These calculated values have been blurred a little, so none is exact

We ran approximate HSE06 on the nearest-neighbour pair of a single Ga atom replacing Si and one In atom in place of a host Si atom in diamond cubic Si (space group Fd-3m) and found that its energy released by the reaction Ga_Si(-1) + In_Si(0) + h⁺ → Ga_Si–In_Si(0) is 1.31 eV.
We ran approximate HSE06 on a complex of the F-on-O substitution and one La atom in place of a host Hf atom at nearest-neighbour separation in polar orthorhombic HfO2 (space group Pca21) and found that its equilibrium binding energy at mid-gap is 0.34 eV.
When the Li_Al-S_N pair in wurtzite AlN is calculated with approximate HSE06, the binding energy with the Fermi level at mid-gap is 2.34 eV.
We ran approximate HSE06 on a carbon atom occupying a germanium site next to nitrogen in place of one germanium atom in germanium and found that its binding energy associated with C_Ge(0) + N_Ge(-1) → C_Ge–N_Ge(-1) is 0.88 eV.
We ran approximate HSE06 on B occupying one N site with C at a site normally held by N as its nearest neighbour in bulk hexagonal BN and found that its binding energy (positive if they attract) (B_N(0) + C_N(-1) → B_N–C_N(-1)) is 0.08 eV.
When carbon substituting for nitrogen next to substitutional iron on the gallium sublattice in wurtzite GaN is calculated with approximate HSE06, the neutral complex dissociation energy is 0.96 eV.
We ran approximate HSE06 on P on Si's site next to a vacancy of C in 3C-SiC and found that its binding energy when E_F lies at mid-gap is -0.05 eV.